Estimates, from a fitted model

# ML-estimated refraction index; ML-estimated energy gap [eV]; ML-estimated Young's modulus [GPa]; ML-estimated rigidity modulus [GPa]
K<sub>3</sub>DyTi<sub>2</sub>O<sub>7</sub> | 1.84 4.05 100 37.4
HgGaGeO<sub>4</sub>(OH) | 1.90 3.44 100 37.0
BaCa12Ru3Br2O24 | 2.14 1.28 120 48.2
Co<sub>0.3</sub>Fe<sub>1.7</sub>O<sub>3</sub> | 2.69 1.93 200 73
Li<sub>2</sub>Mg<sub>2</sub>(SeO<sub>4</sub>)<sub>3</sub> [P2<sub>1</sub>3, cubic] | 1.63 5.32 90 34.6
Al2ZnIrO6 | 1.54 1.44 230 84
GdMg<sub>3</sub>P<sub>3</sub> | 3.14 1.37 100 42.0
NaCuVO<sub>4</sub> | 2.03 2.00 90 35.0
IF<sub>3</sub> (iodine(III) fluoride) | 1.69 3.13 23 8.9